Machine-learning estimates, not calculations

Compound & System & Method & Remark & Result \\
\hline
monoclinic HfO2 & 1NN complex of interstitial Hf with the O interstitial & ML-HSE06 & shallow levels aren't counted & transition level for +4/+2 relative to the VBM 1.28 eV \\
α-quartz SiO2 & K_i-K_i complex & ML-estimated HSE06 & shallow levels aren't counted & location of ε(+2/0) above the valence band edge 5.05 eV \\
sapphire (Al2O3) & Nb-on-Al substitution directly beside the Li interstitial & ML-estimated HSE06 & shallow levels aren't counted & ε(+3/+2) above the valence band maximum 3.34 eV \\